Estimated by a model fitted to DFT

ML-estimated hybrid DFT (HSE06) gives fluorine replacing oxygen complexed with tin replacing hafnium in polar orthorhombic hafnia [Pca2_1] a binding energy Eb (energy released on pairing) for F_O^• + Sn_Hf^× ⇌ (F_O-Sn_Hf)^• of 0.13 eV.